# Surrogate-model predictions for real and hypothetical materials

[ML-r2SCAN] Hf3Au2Al7 (R-3m): interband ε2 (3 eV) = 20.1
[ML-r2SCAN+rVV10] Ba3LaAl2Sb4 (I-42m): interband ε2 (3 eV) = 11.7
[ML-r2SCAN] Ag3As6Ru5W10 (R-3m): interband ε2 (3 eV) = 21.7
[ML-r2SCAN] ErZnSb2 (P4/nmm): interband ε2 (3 eV) = 20.1
[ML-r2SCAN] Hf5Sb3Se (P63/mcm): interband ε2 (3 eV) = 11.5
[ML-r2SCAN] Sc5SnS4 (I4/m): interband ε2 (3 eV) = 7.71
[ML-r2SCAN] YRh2Cu (R3m): interband ε2 (3 eV) = 14.7
[ML-r2SCAN] LaNiPdSnAs (P4/nmm): interband ε2 (3 eV) = 10.4
[ML-r2SCAN] Sc6ZnOs2RhAu2 (Fm-3m): interband ε2 (3 eV) = 10.7
[ML-r2SCAN] Ti4AlC2 (Cmcm): interband ε2 (3 eV) = 14.8
[ML-r2SCAN] Ta2Pd3Au4 (C2/m): interband ε2 (3 eV) = 22.7
[ML-r2SCAN] Ca3Zn4Si2 (C2/m): interband ε2 (3 eV) = 8.3